Surrogate-model predictions

rutile SnO2, migration of the tungsten interstitial, q = +5; ML-predicted r2SCAN; migration barrier 1.44 eV
wurtzite AlN, nitrogen-vacancy-assisted migration of nitrogen-site arsenic, q = +3; ML-predicted r2SCAN; migration barrier 3.39 eV
4H-SiC, silicon-vacancy-assisted migration of silicon-site oxygen, q = +2; surrogate HSE06; migration barrier 6.25 eV
ZrO2 (P21/c), C migration by the vacancy mechanism, monoclinic, on O's site, paired with a vacancy of O, charge +2; ML-estimated HSE06; migration barrier 2.29 eV
zinc-blende GaP, gallium-vacancy-assisted migration of gallium-site silicon, q = -2; estimated r2SCAN; migration barrier 2.56 eV
zinc-blende InP, migration of the sulfur interstitial, q = +2; surrogate r2SCAN; migration barrier 1.28 eV
diamond-cubic Ge, germanium-vacancy-assisted migration of germanium-site titanium, q = 0; estimated r2SCAN; migration barrier 1.34 eV
tetragonal SnO, oxygen-vacancy-assisted migration of oxygen-site carbon, q = -2; ML-HSE06; migration barrier 2.11 eV